Estimates, from a fitted model

Columns: ML-estimated atomic volume [Å³ per atom]; ML-estimated Debye temperature [K]; ML-estimated thermal conductivity [W/(m K)]; ML-estimated Young's modulus E [gigapascals]; ML-estimated linear thermal expansion coefficient [ppm/K]
Ce2Mo7Cl2O17 13.25 390 3.77 133 9
Gd2WO6 13.19 380 2.66 162 6.8
BaSr2Ti2Si4O14 (C2) 12.97 500 1.98 138 8
Gd8Co5 23.2 190 3.65 54 13
Sc3Si2Rh5 15.15 400 22.5 215 10
Sr4Nd4Zn3PtO15 13.91 390 1.39 147 12
Eu6Ti4Al43 18.82 400 13.0 121 16
Cl2In 29.2 140 1.24 17.7 27
Dy2CuB4O10 9.57 580 4.00 206 6.9
Li2H14PbC4Br6 15.07 170 1.05 13.8 33
SrHfTi2CrO10 13.25 390 2.32 112 6.2
K2RbAl6F21 12.59 490 3.25 99 16
PtTe2O4I3H8Cl2 (P-1) 18.58 160 1.02 18.5 27
Mn4Cr3Ag3Sn2S14 19.52 260 0.83 71 11
Nd5Ge2As2 26.7 250 1.67 92 12
B2Ir 9.13 420 38.6 287 6.9
GeH6N6O4 9.57 320 1.69 25.0 27
Ag2CdCl4 23.5 140 0.470 20.2 25
PrPtGa 20.8 200 8.9 78 13
FeC5H5 (P6422) 9.56 350 3.61 27.0 26
Ba6Mo3NO10F13 15.79 270 1.28 57 18
K3Be2Ag 34.1 170 20.9 14.9 34
Hg0.5Cd0.5C4N8H6 11.22 250 1.79 20.1 26
RbBTe5 34.0 140 0.70 20.7 28
RbMg2P2HO8 12.36 480 1.76 87 16
Ta3GeS6 19.34 290 5.3 120 11
Rb18SnS3I16 45.4 120 0.61 14.5 39
Yb2Sn2As3 23.9 220 6.1 84 13
LiCs5C4Cl2 (C2/c) 31.2 130 0.72 15.4 32
CeMn2 18.20 240 5.5 83 13
CdH4Sn4Cl4N6 16.34 250 2.12 49.3 15
Cs6CoSe3I20 41.9 100 0.391 14.6 41